GaYO3 (space group R32), interstitial O; ML-r²SCAN with HSE06 band edges (remark: further charges may be stable); transition level above valence band (+1/0): 0.98 eV
Ba2Ge (space group Pnma), yttrium substituting for barium; ML-r²SCAN with HSE06 band edges (remark: further charges may be stable); transition level above valence band (+1/0): 0.32 eV
La3InO6 (space group R-3), lanthanum self-interstitial; ML-r²SCAN with HSE06 band edges (remark: further charges may be stable); transition level above valence band (+1/0): 4.08 eV
Sr3As4 (space group Fdd2), tellurium substituting for arsenic; ML-HSE06 hybrid DFT (remark: further charges may be stable); transition level above valence band (+1/0): 0.58 eV
Y4Al2S9 (space group R3), yttrium monovacancy; ML-r²SCAN with HSE06 band edges (remark: further charges may be stable); transition level above valence band (+1/0): 1.00 eV
NH4LuP2O7 (space group P21/c), hydrogen self-interstitial; ML-r²SCAN with HSE06 band edges (remark: further charges may be stable); transition level above valence band (+1/0): 4.50 eV
NiNb2O6 (space group P42/mnm), chlorine substituting for oxygen; ML-HSE06 hybrid DFT (remark: further charges may be stable); transition level above valence band (+1/0): 3.24 eV
La3CuGeSe7 (space group P63), tin substituting for germanium; ML-HSE06 hybrid DFT (remark: further charges may be stable); transition level above valence band (+1/0): 0.11 eV
Ag2SnTe2 (space group C2/c), interstitial hydrogen; ML-HSE06 hybrid DFT (remark: further charges may be stable); transition level above valence band (+1/0): 0.35 eV
ordered Mg0.2Cd0.8Te (space group I-4m2), aluminum substituting for magnesium; ML-HSE06 hybrid DFT (remark: further charges may be stable); transition level above valence band (+1/0): 1.86 eV
CsAgPSe3 (space group P-1), Se on Cs's site; ML-HSE06 hybrid DFT (remark: further charges may be stable); transition level above valence band (+1/0): 0.75 eV
CsNb3O8 (space group Cmcm), molybdenum substituting for niobium; ML-HSE06 hybrid DFT (remark: further charges may be stable); transition level above valence band (+1/0): 3.13 eV
YSc3Se6 (space group P21/m), interstitial copper; ML-DD-RSH-CAM (remark: further charges may be stable); transition level above valence band (+1/0): 1.30 eV
Ba2CuTaTe5 (space group P21/c), Cu on Ba's site; ML-r²SCAN with HSE06 band edges (remark: further charges may be stable); transition level above valence band (+1/0): 0.09 eV
Ga2O3 (space group C2/m), fluorine substituting for oxygen; ML-DD-RSH-CAM (remark: further charges may be stable); transition level above valence band (+1/0): 5.70 eV
C4H21NO6 (space group P21/m), aluminum substituting for hydrogen; ML-HSE06 hybrid DFT (remark: further charges may be stable); transition level above valence band (+1/0): 2.57 eV